Learned estimates of DFT results for known or invented materials:

When the (001) surface of Co3C7 (space group P-4m2) is calculated with ML-RPBE, the oxygen adsorption energy calculated with the RPBE functional is 0.9 eV.

When cubic lithium iridium germanide Li₂IrGe(1 1 1) surface (space group F4̄3m) is calculated with ML-RPBE, the sulfur adsorption energy calculated with the RPBE functional is -1.7 eV.

We ran ML-RPBE on trigonal tantalum ruthenium tungsten carbide Ta₂₀Ru₃WC₁₂(101̄0) surface (space group P3m1) and found that its ΔE_ads(CO) at the RPBE level is -2.2 eV.

We ran an ML model of the study of adsorption in HSE06+D4 (starting from r2SCAN+rVV10's structures) on rhombohedral BiPSe₃(112̄0) surface (space group R3m) and found that its energy of adsorption of sulfur from D4-corrected HSE06 is 0.0 eV.

We ran ML-RPBE on the (331) surface of Fe2CuSn (space group Fm-3m) and found that its ΔE_ads(OH) at the RPBE level is -0.2 eV.

We ran ML-r²SCAN on triclinic strontium vanadium oxide Sr₂V₂O₇(0 1 0) surface (space group P1̄) and found that its adsorption energy E_ads of O at the r2SCAN level is 3.2 eV.

When the (0001) surface of Ti3AlC2 (space group P63/mmc) is calculated with ML-r²SCAN, the r²SCAN adsorption energy of CO is -3.3 eV.

When the (113) surface of Mn3Pt4Ga (space group Pmmm) is calculated with ML-RPBE, the nitrogen adsorption energy calculated with the RPBE functional is 0.5 eV.

When a (101̄0)-oriented surface of hexagonal AuNi₂Cu₃ intermetallic (space group P6/mmm) is calculated with ML-RPBE, the carbon adsorption energy calculated with the RPBE functional is 2.6 eV.

We ran ML-RPBE on a (1 1 0)-oriented surface of cubic Hf₂FeIn intermetallic (space group Fm3̄m) and found that its ΔE_ads(OH) at the RPBE level is -1.8 eV.

When tetragonal ScNb₄Zn₁₂ReGe₅Sb₅(0 0 1) surface (space group P4/nmm) is calculated with an ML model of the study of adsorption in HSE06 (starting from r2SCAN's structures), the HSE06 ΔE_ads(O) is 0.9 eV.

When monoclinic palladium platinum phosphide PdPt₃P₄(1 0 0) surface (space group Pm) is calculated with ML-RPBE, the carbon adsorption energy calculated with the RPBE functional is 3.3 eV.

When the (103) surface of NiPd5In2 (space group Immm) is calculated with an ML model of the study of adsorption in HSE06 (starting from r2SCAN's structures), the HSE06 ΔE_ads(O) is 0.9 eV.

When hexagonal strontium lanthanum aluminum germanide Sr₄LaAl₉Ge₄(101̄1) surface (space group P6₃/mmc) is calculated with an ML model of the study of adsorption in HSE06 (starting from r2SCAN's structures), the COOH adsorption energy (HSE06) is -1.7 eV.

When tetragonal thorium iron germanide ThFe₂Ge₂(0 0 1) surface (space group I4/mmm) is calculated with an ML model of the study of adsorption in HSE06+D4 (starting from r2SCAN's structures), the energy of adsorption of carbon from D4-corrected HSE06 is 2.8 eV.

When monoclinic P₂Ti₃Se₆(0 0 1) surface (space group C2/m) is calculated with ML-BEEF-vdW, on RPBE's structures, the ΔE_OH* (BEEF-vdW) is 0.0 eV.